Surrogate-model predictions

| Crystal | Space group | Case | Theory | Result |
|---|---|---|---|---|
| HfZrO4 | Pc | S-on-O substitution in the first coordination shell of Al on the Zr sublattice, an ordered alloy | estimated HSE06 | binding energy in the neutral charge state 1.93 eV |
| β-Ga2O3 | - | nearest-neighbour configuration of substitutional Si on the O site and the Re_Ga substitutional defect | ML-predicted HSE06 | charge-neutral pair binding energy 1.97 eV |
| zinc-blende SiC | - | Cl_Si-Se_Si pair | estimated HSE06 | complex binding energy with E_F at mid-gap -0.01 eV |
| monoclinic HfO2 | - | Ag on Hf's site next to Sr on Hf's site | surrogate HSE06 | stabilization energy of the pair in Ag_Hf(0) + Sr_Hf(0) → Ag_Hf–Sr_Hf(0) 1.19 eV |
| orthorhombic Si2N2O | - | N occupying one O site in the first coordination shell of the Ba-on-Si substitution | ML-estimated HSE06 | fixed-charge binding energy (q = -2) -0.13 eV |
| α-quartz SiO2 | P3221 | complex of Be occupying one Si site and Al on the Si sublattice at nearest-neighbour separation | ML-estimated HSE06 | neutral binding energy 1.42 eV |
| sphalerite ZnSe | - | 1NN complex of substitutional Cl on the Se site with Zr occupying one Zn site | ML-estimated HSE06 | energy released by the reaction Cl_Se(+1) + Zr_Zn(0) → Cl_Se–Zr_Zn(+1) 0.43 eV |
| silicon | - | single H interstitial paired with one Cu atom in an interstitial position at nearest-neighbour distance | ML-estimated HSE06 | equilibrium binding energy at the conduction band's bottom 1.18 eV |
| rhombohedral LaAlO3 | - | interstitial H and substitutional Li on the La site on neighbouring sites | ML-HSE06 | binding energy (positive if they attract) (Li_La(+1) + H_i(+1) → Li_La–H_i(+2)) 0.87 eV |
| diamond-cubic Ge | - | substitutional Sb on the Ge site as a nearest neighbour of the Na interstitial | surrogate HSE06 | charge-neutral pair binding energy -0.03 eV |
| bixbyite In2O3 | Ia-3 | F_O substitutional defect adjacent to an interstitial Li atom | estimated HSE06 | E_B (neutral) -0.35 eV |
| fluorite CaF2 | - | Y on Ca's site next to Zr on Ca's site | estimated HSE06 | binding energy of the -2 complex 0.81 eV |
| sapphire (Al2O3) | - | N on the O site next to a Ni_Al substitution | surrogate HSE06 | charge-conserving binding energy for N_O(+3) + Ni_Al(+1) → N_O–Ni_Al(+4) 0.99 eV |
| zinc-blende GaAs | - | Ta at a site normally held by Ga as a nearest neighbour of As on the Ga sublattice | estimated HSE06 | neutral complex dissociation energy 0.37 eV |
| BN | F-43m | nearest-neighbor pair of O substituting for N and Na at a B site | ML-HSE06 | binding energy (positive if they attract) (between neutral defects) 6.88 eV |
| α-quartz GeO2 | P3121 | C_O-Si_Ge pair | estimated HSE06 | binding energy of the neutral pair -0.4 eV |